YAgSSe in Cmm2 by ML-r²SCAN+rVV10 → 12 component of the elastic stiffness tensor in Voigt notation 44 GPa
NiZn3O4 in Cm by ML-r2SCAN → 12 component of the elastic stiffness tensor in Voigt notation 121 GPa
TmPd2Si in Pnma by ML-r2SCAN → 12 component of the elastic stiffness tensor in Voigt notation 108 GPa
ZnLaSi in P63/mmc by ML-r2SCAN → 12 component of the elastic stiffness tensor in Voigt notation 42 GPa
PdCuAu6 in P4/mmm by ML-r2SCAN → 12 component of the elastic stiffness tensor in Voigt notation 145 GPa
Ca4ScF5 in P4/mmm by ML-r2SCAN → 12 component of the elastic stiffness tensor in Voigt notation 34 GPa
CoSbS in Pmn21 by ML-r2SCAN → 12 component of the elastic stiffness tensor in Voigt notation 59 GPa
HfCo4Ir in F-43m by ML-r2SCAN → 12 component of the elastic stiffness tensor in Voigt notation 174 GPa